Calculated results with some random noise added

According to approximate HSE06, one F atom in place of a host O atom as a nearest neighbour of the C-on-O substitution in alpha-Al2O3 (remark: C_O–F_O(+4) may not be converged) has an energy of the +4/+3 transition above the valence band top of 1.79 eV.
According to approximate HSE06, sulfur replacing an oxygen atom paired with a Sn_Hf substitution in monoclinic HfO2 (remark: the host may rearrange around S_O–Sn_Hf(+6); S_O–Sn_Hf(+6) may not be converged; the host may rearrange around S_O(+6); S_O(+6) may not be converged; a level of S_O–Sn_Hf may be missing) has a complex binding energy for total charge +6 of 0.23 eV.